# Predictions of a model fitted to DFT for real and hypothetical materials (not calculations)

Mn₁₄FeCrO₁₆ [P2₁/m] was studied in ML-r2SCAN+U, where its mh* equals 5.3 mₑ.
Li₄AgH₅ [P3m1] was studied in ML-HSE06 hybrid DFT, where its predicted band gap Eg equals 2.55 eV.
a tetragonal Ti₅Te₄(110)/trigonal Si₃N₄(101̄0) stack was studied in ML-r2SCAN+rVV10 with HSE06 band edges (remark: this method failed a lab check), where its n-type SBH equals 3.59 eV.
Within ML-r2SCAN meta-GGA, the Al₂O₃–largely disordered AlBe interface, with 4.5 O/nm² at the interface (remark: a learned potential made the glass) is found to have an unrelaxed W_sep of 2.77 J/m2.
Within ML-r2SCAN+rVV10, monolayer PtSe2 on Hf(10-10) is found to have an unrelaxed work of adhesion of 4.55 J/m2.
amorphous Co₁₅Ta₉B₆₂P₁₄ (at.%) was studied in ML-r2SCAN meta-GGA (remark: a learned potential made the glass), where its dens. equals 6.90 g/cm^3.
A neutral vacant cesium site in CsP₆Se₉ [C2/m] (Cs-rich) was studied in ML-r2SCAN+rVV10, where its E_f equals 3.89 eV.
cubic CdTe(100) with an orthorhombic PbBr₂(100) overlayer was studied in ML-r2SCAN+rVV10 (remark: this method failed a lab check), where its separation work equals 0.42 J/m2.
Within ML-r2SCAN+rVV10, Cs₂Li₂SnGeTe₄ [P6₃/mmc] is found to have a conduction-band effective mass of 0.32 mₑ.
Within ML-r2SCAN meta-GGA, the (11-20) surface of Hf9Mo4Ge [P63/mmc] is found to have a vacuum work function of 3.40 eV.
Within ML-r2SCAN meta-GGA, Tb₃Ni₆Al₂ [Im3̄m] (remark: 4f levels left out) is found to have a predicted band gap Eg of 0.00 eV.
the Si₀.₇Ho₀.₃O₁.₁₃N₀.₄₈/4H-SiC insulator-semiconductor interface was studied in ML-r2SCAN with hybrid band edges (remark: a learned potential made the glass; this method failed a lab check; 4f levels left out), where its band offset CBM(Si₀.₇Ho₀.₃O₁.₁₃N₀.₄₈) − CBM(4H-SiC) equals 1.74 eV.
Within ML-HSE06 + spin-orbit coupling, the Ga₀.₁₂₅In₀.₈₇₅As/GaP heterojunction on a (001) GaP substrate (remark: this method failed a lab check) is found to have a band offset CBM(GaP) − CBM(In₀.₈₇₅Ga₀.₁₂₅As) of 0.85 eV.
Within ML-r2SCAN meta-GGA, a pair of Ba_Zr and Zr_Ba antisite defects in Ba₃ZrO₅ [P6₃/mmc] (charge: 0) is found to have a formation energy of a close antisite pair of 3.07 eV.
the Ni(100)/1L-PtTe₂ contact was studied in ML-r2SCAN+rVV10 with HSE06 band edges (remark: this method failed a lab check), where its n-type SBH equals 0.99 eV.
The (010) surface of YMoN₃ [C2/c] was studied in ML-r2SCAN meta-GGA, where its surface energy per unit area equals 1.13 J/m2.
The (021) surface of LaIr₂Al₉ [Pmc2₁] was studied in ML-RPBE, where its RPBE adsorption energy of CO equals -1.19 eV.
Palladium hopping between interstitial positions in LaCoPdSb₂ [P4/nmm] (path: the easiest) was studied in ML-r2SCAN on a learned potential's paths, where its migration energy barrier equals 0.61 eV.
Within ML-r2SCAN with HSE06's shift, amorphous Y₂O₃–MgO–Al₂O₃ (79.8 mol% Y₂O₃, 16.5 mol% MgO, 3.7 mol% Al₂O₃) (remark: a learned potential made the glass; this method failed a lab check) is found to have a predicted Tauc gap of 5.21 eV.
Ba₂SrAs₂ [Ibam] was studied in ML-r2SCAN+rVV10, where its rigidity modulus equals 12.2 GPa.
a hexagonal TaB₂(101̄1)/cubic AlAs(110) stack was studied in ML-r2SCAN+rVV10 with HSE06 band edges (remark: this method failed a lab check), where its n-type SBH equals 0.70 eV.
the Pb(001)/YF₃(111) (β-YF3 structure) interface was studied in ML-r2SCAN+rVV10 with HSE06 band edges, where its n-type SBH equals 4.05 eV.
Within ML-r2SCAN with HSE06's shift, amorphous Ta51Ni33Al16 oxide (remark: a learned potential made the glass; this method failed a lab check) is found to have a predicted Tauc gap of 4.65 eV.
Within ML-r2SCAN meta-GGA, half-Heusler TaPtGa is found to have a bulk modulus K of 194 GPa.
the Al(111)/CoSi₂(111) (fluorite structure) interface was studied in ML-r2SCAN+rVV10 (remark: this method failed a lab check), where its ideal work of separation (W_sep) equals 2.47 J/m2.
Within ML-r2SCAN+rVV10, C15H18ClNO [P-1] is found to have a mh* of 10.6 mₑ.
Li₂WOCl₅ [P4̄2m] was studied in ML-r2SCAN+U+rVV10, where its conduction-band effective mass equals 7.1 mₑ.
Within ML-r2SCAN meta-GGA, Ca₈Au₂Al [C2/m] is found to have a rigidity modulus of 13.1 GPa.
Within ML-r2SCAN meta-GGA, the (110) surface of Y₂Ge₂O₇ [Fd3̄m] is found to have an E_vac − E_VBM of 5.50 eV.
monolayer ZrS3 on VSe2 was studied in ML-r2SCAN+rVV10, where its unrelaxed work of adhesion equals 0.29 J/m2.
AgCu₃Ti₃NbO₁₂ [R3] was studied in ML-r2SCANh, where its enthalpy of formation equals -2.23 eV atom⁻¹.
Within an ML model of a dielectric-dependent hybrid + spin-orbit coupling, the β-In₀.₅Al₀.₅GaO₃/β-Ga₀.₇₅Al₁.₂₅O₃ heterojunction on a (010) β-Al₁.₅Ga₀.₅O₃ substrate (remark: this method failed a lab check) is found to have a band offset CBM(β-Al₁.₂₅Ga₀.₇₅O₃) − CBM(β-Al₀.₅In₀.₅GaO₃) of 1.65 eV.